Surrogate-model predictions

| crystal | method | remark | result |
|---|---|---|---|
| Fm-3m Ni(100) on P63/mcm Ti5Si3(10-10) | ML-estimated r2SCAN+rVV10 | - | work of interfacial separation 5.4 J/m² |
| Mo(100) [Im-3m] deposited on RuIn<sub>3</sub>(001) [P4<sub>2</sub>/mnm] | ML-estimated r2SCAN+rVV10 | this method failed a lab check: work of separation | work of interfacial separation 3.04 J/m² |
| Pmmn Cu3Sn(001) on P6/mmm TaB2(0001) | ML-estimated r2SCAN+rVV10 | - | work of interfacial separation 3.36 J/m² |
| B-terminated ReB<sub>2</sub>(0001) (rhenium diboride structure) covered by Re(0001) | ML-estimated r2SCAN+rVV10 | this method has passed no lab check, and failed one on pairs that react | work of separation (WoS) 4.93 J/m² |